Neural-network predictions for materials that may not exist.

ML-DFT (r2SCAN) run on tetragonal LaMg₂AuGe (space group #107) finished: predicted band gap = 0.00 eV
ML-DFT (r2SCAN) run on orthorhombic PdAl₇ (space group #63), one aluminum and one palladium atom with their lattice sites swapped, charge: 0 finished: energy to exchange two nearby atoms = 0.90 eV
ML-DFT (r2SCAN) run on amorphous Al₂O₃–HfO₂–Sc₂O₃ (60.7 mol% Al₂O₃, 29.1 mol% HfO₂, 10.3 mol% Sc₂O₃) (remark: a learned potential made the glass) finished: static dielectric constant = 11.6
ML-DD-r2SCANH with spin-orbit coupling run on monoclinic YTaN₃ (space group #12) finished: predicted band gap = 2.05 eV
ML-DFT (r2SCAN) run on orthorhombic LuPd₂Ga (space group #62) finished: shear modulus = 38.3 GPa
ML-HSE06+SOC run on In0.6875Ga0.3125P/CdS on GaAs(001) (remark: this method failed a lab check) finished: hole barrier from the first layer into the second = 0.92 eV
ML-r2SCAN+rVV10 with HSE06 band edges run on C2/c Bi2Se3O10(100) on F-43m LiZnN(100) finished: valence offset (film less substrate) = -2.85 eV
ML-DFT (r2SCAN) run on orthorhombic Rh₃Te₂(131) surface (space group #63) finished: surface energy = 0.77 J/m2
ML-DFT (r2SCAN) run on triclinic Sr₃SnNb₈O₂₄ (space group #1), point defect V(Sr)×, in the strontium-rich limit finished: formation energy = 7.79 eV
ML-r2SCAN+rVV10 run on amorphous TeO₂–P₂O₅–SiO₂ (75.7 mol% TeO₂, 18.3 mol% P₂O₅, 5.9 mol% SiO₂) (remark: a learned potential made the glass) finished: Young's modulus = 49.4 GPa
ML-DFT (r2SCAN) run on VRh/O-terminated diamond (111) Schottky junction finished: interface energy = -4.78 J/m²
ML-hybrid DFT (HSE06) run on BaNiO2 (space group Amm2) finished: predicted band gap = 2.60 eV
ML-hybrid DFT (HSE06) run on ZrGeSiO6 (space group P312), (0001) surface, from the bulk band edges finished: ionization energy = 8.85 eV
ML-r2SCAN+rVV10 with HSE06 band edges run on Ag (111) deposited on YF₃ (010) finished: electron barrier = 3.78 eV
ML-hybrid DFT (HSE06) run on triclinic K₉Rb₆Er₆In₄Ir₅S₃₀ (space group #2) finished: electronic permittivity = 4.98
ML-r2SCAN+rVV10 run on VTe₂–1L-HfSe₂ interface finished: unrelaxed work of separation = 0.27 J/m²
ML-DFT (r2SCAN) run on tetragonal KSr₂LaBe₈Al₈N₁₆(310) surface (space group #87) finished: ionization energy = 3.42 eV
ML-r2SCAN with HSE06 band edges run on Pd₂B/β-Ga₂O₃ (100) Schottky junction (remark: this method failed a lab check) finished: electron barrier = 0.60 eV
ML-DFT (r2SCAN) run on orthorhombic Hf₃Mn₂Si₃(010) surface (space group #63) finished: adsorption energy of O by r2SCAN = -2.27 eV
ML-r2SCAN+rVV10 run on amorphous Si₁₈Te₂₀Se₆₂ (at.%) (remark: a learned potential made the glass) finished: Young's modulus = 13.4 GPa
ML-DFT (r2SCAN) run on TiRuS (space group F-43m) finished: electronic permittivity by r2SCAN = 18.9
ML-HSE06+SOC run on junction between GaAs and Hg₀.₃₇₅Zn₀.₆₂₅S₀.₅Se₀.₅ on GaAs(001) (remark: this method failed a lab check) finished: electron barrier from the first layer into the second = -0.60 eV
an ML model of the study of adsorption in HSE06+D4 (starting from r2SCAN's structures) run on tetragonal SiTe₂(100) surface (space group #108) finished: adsorption energy of OH by HSE06+D4 = -0.14 eV
ML-r2SCAN with HSE06 band edges run on tetragonal AgMn₂AlS₄ (space group #121), point defect Al(Mn), at the chemical potential limit most favorable to the defect (remark: further charges may be stable) finished: formation energy with Fermi level in mid gap = 0.81 eV
ML-r2SCAN+rVV10 with HSE06 band edges run on film of ScN (100) on BaHBr (001) finished: valence offset (film less substrate) = 2.37 eV
ML-r2SCAN+U run on monoclinic KFeMo₂O₈(102̄) surface (space group #15), from the bulk band edges finished: ionization energy = 8.10 eV
ML-r2SCAN+rVV10 run on TaSe₃ (001) deposited on Nb₃S₄ (101̄0) (remark: this method failed a lab check) finished: work of separation = 1.11 J/m²
ML-DFT (r2SCAN) run on Nb₃Ga₂/4H-SiC (0001) Schottky junction finished: interface energy = 2.22 J/m²
ML-DFT (r2SCAN) run on Remeika phase Ca₃Rh₄Sn₁₃(211) surface finished: surface energy = 0.78 J/m2
ML-DFT (r2SCAN) run on AuY/amorphous Al₂O₃ gate stack (remark: a learned potential made the glass; this method failed a lab check) finished: effective work function = 3.48 eV
ML-DFT (r2SCAN) run on half-Heusler ScRhTe finished: mean lattice thermal conductivity with one isotope of each element at 300 K by the Boltzmann equation in r2SCAN = 13.8 W/(m K)
ML-hybrid DFT (HSE06) run on orthorhombic CrAsTe (space group #29), point defect Asᵢ (remark: further charges may be stable) finished: transition level above valence band (+1/0) = 0.49 eV